1. amorphous 52.7Bi2O3·32.1ZrO2·15.3TiO2: ML-r2SCAN with HSE06's shift (remark: a learned potential made the glass; this method failed a lab check) estimated Tauc band gap 3.33 eV
2. amorphous Si17Te61S22: ML-r2SCAN with HSE06's shift (remark: a learned potential made the glass; this method failed a lab check) estimated Tauc band gap 0.74 eV
3. amorphous Al72Zn21Hf7 oxynitride with 38% N: ML-r2SCAN with HSE06's shift (remark: a learned potential made the glass; this method failed a lab check) estimated Tauc band gap 3.81 eV
4. amorphous 66.7TiO2·18.7Y2O3·14.7Al2O3: ML-r2SCAN with HSE06's shift (remark: a learned potential made the glass; this method failed a lab check) estimated Tauc band gap 4.33 eV
5. amorphous 53MgO·47SiO2: ML-r2SCAN with HSE06's shift (remark: a learned potential made the glass; this method failed a lab check) estimated Tauc band gap 5.76 eV
6. amorphous Ti47La28Fe14Ge11 oxide: ML-r2SCAN with HSE06's shift (remark: a learned potential made the glass; this method failed a lab check) estimated Tauc band gap 4.25 eV
7. amorphous 66.7MgO·24HfO2·9.3La2O3: ML-r2SCAN with HSE06's shift (remark: a learned potential made the glass; this method failed a lab check) estimated Tauc band gap 5.35 eV
8. amorphous 72.6TiO2·20.4Al2O3·7La2O3: ML-r2SCAN with HSE06's shift (remark: a learned potential made the glass; this method failed a lab check) estimated Tauc band gap 4.23 eV